Estimates, from a fitted model

Columns: ML-estimated band-gap energy [electron volts]; ML-estimated highest optical phonon frequency [cm⁻¹]; ML-estimated mean atomic volume [Å³ per atom]; ML-estimated formation enthalpy [eV per atom]; ML-estimated total thermal conductivity [W/(m K)]
Cu₀.₉₉Mg₀.₀₁O: 1.4 575 10.45 -0.8 6.6
KPbCl₃: 3.6 210 29.4 -1.6 0.53
Cu₆SiWS₈: 2.0 555 18.62 -0.52 1.99
C222₁ LiVTeO₂: 1.1 788 17.22 -1.8 2.91
MnS₀.₂₆Se₀.₇₄: 3.0 290 23.4 -0.9 2.83
RbGd₂AsS₇: 2.5 446 25.0 -1.4 0.91
Al₀.₂₁Ga₁.₇₉O₃: 5.1 787 10.41 -2.4 7.4
AlHCl₂: 6.3 1458 20.1 -1.3 5.5
Cs19Hg7H19C4N4O19: 2.9 2449 20.1 -1.1 0.63
Ge₀.₁Pb₀.₉Se₀.₈₅S₀.₁₅: 0.30 98.1 28.0 -0.47 0.81
SnS₁₆AsF₆: 2.4 664 22.5 -0.63 1.40
Ge₀.₅₈Sn₀.₄₂Sb₂Te₄: 0.38 171 31.0 -0.18 0.63
Cu1.92P0.045N0.045O0.99: 2.5 723 12.91 -0.61 2.89
SrCo₀.₉₈Ni₀.₀₂P₂O₇: 3.9 1224 12.41 -2.6 2.27
Al0.2Fe0.8O2H: 2.3 1852 8.63 -1.7 5.8
Zn₂Re₀.₁₅Mo₀.₈₅SeO₇: 4.1 968 14.07 -1.6 1.65
NaTiAg3Se4: 1.6 309 25.4 -0.68 0.475
K2Ru2O5: 0.46 712 14.20 -1.5 3.37
Sr₃Ge₂CuO₈: 3.0 852 14.44 -2.5 2.51
Cs₂Cu₅O₁₃: 1.6 902 16.33 -0.62 2.83
RbMg0.2Mn0.8P: 0.9 391 26.0 -0.63 2.55
Fe₀.₃₄Ni₀.₆₆O: 2.9 443 9.53 -1.4 11.6
Al₀.₀₃Ga₀.₉₇Sb: 0.75 282 28.5 -0.22 16.6
BaAg2SiTe4: 1.3 339 31.2 -0.63 0.52